Machine-learning estimates, not calculations

rhombohedral PdCoO2(01-15)/CuAu-I-type MnPt(110) by surrogate r²SCAN+rVV10 => work of separation 2.97 J/m²
B2 TmTl(100)/orthorhombic NiGe(001) by surrogate r²SCAN+rVV10 => work of separation 3.19 J/m²
tetragonal TaRu(110)/tetragonal TiAl(101) by surrogate r²SCAN+rVV10 => work of separation 4.22 J/m²
Pm-3m LiTl(110) on Aea2 Si2CN4(100) by surrogate r²SCAN+rVV10 (remark: this method failed a lab check: work of separation) => work of separation 1.29 J/m²